Surrogate-model predictions

With ML-predicted r²SCAN+rVV10, we obtain for VN (100) on a HfN (100) substrate a work of interfacial separation of 2.04 J m⁻². Calculations on hexagonal NbN (10-12) on a Pt2Si (112) substrate with ML-predicted r²SCAN+rVV10 yield a work of interfacial separation of 3.85 J m⁻². Calculations on Rh2P (110) on a ScGe (111) substrate with ML-predicted r²SCAN+rVV10 yield a work of interfacial separation of 2.63 J m⁻². Calculations on Pmn21 WTe2(001) on I-4 BPO4(100) with ML-predicted r²SCAN+rVV10 (remark: this method failed a lab check: work of separation) yield a work of interfacial separation of 0.18 J m⁻². With ML-predicted r²SCAN+rVV10, we obtain for MgBr2 (0001) on a ZnTiO3 (0001) substrate a work of interfacial separation of 0.33 J m⁻². With ML-predicted r²SCAN+rVV10, we obtain for R-3m NiBr2(0001) on P42/nmc HfO2(100) a work of interfacial separation of 0.39 J m⁻². Calculations on Pm-3m HoRh(110) on C2/m TaAs2(20-1) with ML-predicted r²SCAN+rVV10 yield a work of interfacial separation of 2.73 J m⁻². With ML-predicted r²SCAN+rVV10, we obtain for V3S (110) on a Nb4N5 (001) substrate a work of interfacial separation of 2.44 J m⁻².